Estimates, from a fitted model

# ML-estimated melting point [K]; ML-estimated thermal conductivity k [W/(m K)]; ML-estimated linear thermal expansion coefficient [ppm/K]
Ge<sub>20</sub>H<sub>10</sub>F<sub>7</sub>NO<sub>6</sub>S<sub>4</sub>, 568, 1.59, 18.4
Si<sub>2</sub>Os, 1932, 19.9, 6.1
NiAl<sub>2</sub>S<sub>4</sub>, 1466, 4.49, 11.8
SnNi<sub>7</sub>, 1517, 52, 13.0
Ta5Al3, 2226, 15.3, 7.9
Cd<sub>17</sub>Y<sub>2</sub>, 934, 31.9, 22.7
PrHO, 1874, 3.15, 12.0
Sn<sub>2</sub>AgBr<sub>5</sub>, 556, 0.378, 28.6
Cr2.62Pt1.38 (space group Pm-3n), 1884, 11.2, 9.6
Pd<sub>2</sub>Yb, 1665, 20.4, 13.7
PtZrF<sub>6</sub>, 892, 2.11, 25.2
In<sub>2</sub>Te<sub>2</sub>WO<sub>10</sub>, 1269, 1.62, 12.9
CuI<sub>2</sub>, 649, 1.48, 23.0
Hg<sub>3</sub>In<sub>2</sub>I<sub>6</sub>Br<sub>6</sub>, 538, 0.365, 29.3
HoSeAs (space group Pnma), 1904, 1.90, 13.0
Al<sub>9</sub>Ru<sub>8</sub>Pr<sub>26</sub> (space group P4/mbm), 1035, 0.87, 12.6
ReGe<sub>2</sub>, 1643, 16.8, 10.0
YRb<sub>3</sub>Cl<sub>6</sub>, 1045, 0.95, 31.5
Ca<sub>3</sub>K<sub>2</sub>Si<sub>2</sub>O<sub>4</sub>, 1463, 2.04, 16.2
Ca<sub>0.03</sub>Eu<sub>0.97</sub>F<sub>2</sub>, 1628, 2.68, 18.1
O<sub>6</sub>Rb<sub>8</sub>Sn (space group R-3), 1025, 0.97, 24.9
Sn<sub>2</sub>Y<sub>3</sub>F<sub>17</sub>, 1164, 2.60, 11.5
Pt<sub>3</sub>Ga<sub>2</sub>O<sub>9</sub>, 1522, 16.4, 5.8
ScK<sub>2</sub>Br<sub>5</sub>, 879, 0.85, 30.3
FeMnHoO<sub>5</sub>, 1763, 2.88, 8.4
AgPS, 993, 1.03, 10.6
Sc<sub>0.3</sub>In<sub>0.7</sub>N<sub>0.87</sub>O<sub>0.1</sub>, 1751, 8.2, 8.1
Rb3SmCl6, 1065, 0.82, 31.3
NF5, 108, 1.50, 39.8
CrTeAuBr10, 471, 0.60, 29.8
KCs2InF6 (space group Fm-3m), 1310, 1.26, 27.0
TaI5, 659, 0.69, 31.1